# A fitted model's guesses for possibly hypothetical materials (not first-principles results)

| Compound | Symmetry | System | Functional | Remark | Result |
|---|---|---|---|---|---|
| KH2PO2 (potassium hypophosphite) | Pnma | - | ML-DFT (r2SCAN) | without LO-TO splitting | highest-frequency Γ mode without LO–TO splitting 2393 cm^-1 |
| RbZnLaF6 | Cmcm | - | ML-DFT (r2SCAN) | - | rigidity modulus 24 GPa |
| Hf2Te | Pnnm | (100) surface | ML-DFT (r2SCAN) | - | Ead of H using r²SCAN -1.2 eV |
| ordered CsSn0.5Ge0.5 | I-4c2 | - | ML-DFT (r2SCAN) | - | rigidity modulus 6 GPa |
| NdSc2Sn6SbTe12(11-1) | C2/m | - | ML-r2SCAN+rVV10 | - | E_surf 0.4 J/m² |
| glassy silicon yttrium hafnium oxynitride (Si0.47Y0.41Hf0.12O0.65N0.763) | - | - | ML-DFT (r2SCAN) | a learned potential made the glass | static relative permittivity 15 |
| amorphous Sn45In37Zr18 oxide | - | - | ML-r2SCAN+rVV10 | a learned potential made the glass | E-modulus 121 GPa |
| Au(001) on MgTiO3(0001) (ilmenite structure) | - | - | ML-r2SCAN+rVV10 with HSE06 band edges | - | Ec − EF at the interface 3.1 eV |